A fitted model's guesses for known or invented materials (not calculations):

We ran ML-r²SCAN on the lutetium titanium nitride Lu8Ti7N6 (space group R3m, rhombohedral) and found that its D(EF) is 0.484 per eV per atom. We ran ML-r²SCAN on Sr4Ir3C5 (space group I-43m) and found that its AU is 2.46. When the Zr-Sn-Ru compound Zr5Sn4Ru4 (space group C2/m, monoclinic) is calculated with ML-r²SCAN, the ε″ (interband, 1 eV) is 31.4. When Ge2Co3CrS8 (space group Pnma, orthorhombic) is calculated with ML-r²SCAN, the magnon bandwidth is 75 meV. When the aluminum lithium germanide AlLi6Ge (space group R3m, rhombohedral) is calculated with ML-r²SCAN, the minimum reflectance of the dip is 33.1 %. We ran ML-r²SCAN on the Ba-Sr-In compound Ba2SrIn2 (space group Fmmm, orthorhombic) and found that its ε″ (interband, 2 eV) is 10.7. When the Mg-Pd-Ta compound MgPd4Ta3 (space group I4/mmm, tetragonal) is calculated with ML-r²SCAN, the ⟨ε2^inter⟩ (800–2500 nm) is 48.6. When the Zr-Sc-Mn-Zn compound ZrSc3MnZn6 (space group Imm2, orthorhombic) is calculated with ML-r²SCAN, the −Re(ε)/Im(ε) at a wavelength of 633 nm is 0.09. When the nickel molybdenum platinum fluoride Ni2MoPtF12 (space group P-43m, cubic) is calculated with ML-r2SCAN+U, the magnon bandwidth is 16.1 meV. We ran ML-r2SCAN+rVV10 shifted to the HSE06 gap on Si11H13F3O7 (space group P2_1, monoclinic) and found that its νd is 27.9. When Ca3Y2Al4 (space group P-3m1) is calculated with ML-r²SCAN, the stiffness coefficient c12 is 28 GPa. We ran ML-r2SCAN+U shifted to the HSE06 gap on the strontium iron gallium oxide SrFeGaO4 (space group Imma, orthorhombic) and found that its birefringence Δn at 589 nm is 0.084. When Nb3In4Sb4Mo (space group F-43m, cubic) is calculated with ML-r²SCAN, the ΔHf (incl. SOC) is -0.09 eV atom⁻¹. When NbPdGeSi3 (space group P4mm, tetragonal) is calculated with ML-r²SCAN, the modulus of elasticity in tension is 232 GPa. We ran ML-r2SCAN+U shifted to the HSE06 gap on the cesium vanadium oxide Cs2VO4 (space group P4_122, tetragonal) and found that its refractive index perpendicular to the c axis at 589 nm is 1.79. We ran ML-r²SCAN on K2W3O9(TeO3) (space group P6_3, hexagonal) and found that its Froehlich coupling parameter of the electron polaron is 5.6.